Machine-learning estimates, not calculations

With ML-predicted r2SCAN+rVV10, we obtain for I-42d ZnSnP2(100) on I-4 ZnIn2Se4(001) a separation work of 0.8 J/m².

With ML-predicted r2SCAN+rVV10, we obtain for Fm-3m ZrB12 (100) deposited on R-3 MgTiO3 (01-12) (remark: this method failed a lab check: work of separation) a separation work of 2.4 J/m².

With ML-predicted r2SCAN+rVV10, we obtain for Pm-3m CoGa (111) deposited on P63/mmc Ta3AlC2 (0001) a separation work of 5 J/m².

With ML-predicted r2SCAN+rVV10, we obtain for AgMg(110) on Si-ended La2SiO5(010) (X1 oxyorthosilicate structure) (remark: this method failed a lab check: a work of adhesion's change between two substrates) an ideal work of separation (W_sep) of 0.8 J/m².

Calculations on Y (0001)/MgWO4 (010) (wolframite type) with ML-predicted r2SCAN+rVV10 (remark: this method failed a lab check: a work of adhesion's change between two substrates) yield an ideal work of separation (W_sep) of 2.3 J/m².

Calculations on I4/mmm In (110) deposited on F-43m BeSe (100) with ML-predicted r2SCAN+rVV10 (remark: this method failed a lab check: work of separation) yield a separation work of 0.5 J/m².

Calculations on P63/mmc TaS2 (0001) deposited on F-43m ZnTe (111)A with ML-predicted r2SCAN+rVV10 (remark: this method failed a lab check: work of separation) yield a separation work of 0.3 J/m².

Calculations on P63/mmc Zn (0001) deposited on Pnma MoGe2 (001) with ML-predicted r2SCAN+rVV10 yield a separation work of 2.5 J/m².

With ML-predicted r2SCAN+rVV10, we obtain for P63/mmc LiO (10-12) deposited on Fm-3m PbS (100) a separation work of 0.9 J/m².

Calculations on P6/mmm FeSn (10-10) deposited on Im-3m Na (100) with ML-predicted r2SCAN+rVV10 yield a separation work of 1.2 J/m².

Calculations on Im-3m Na (100) deposited on Fd-3m Fe3O4 (111) with ML-predicted r2SCAN+rVV10 yield a separation work of 1.6 J/m².

Calculations on Cmcm ScSi (111) deposited on Fm-3m SrS (100) with ML-predicted r2SCAN+rVV10 (remark: this method failed a lab check: work of separation) yield a separation work of 0.8 J/m².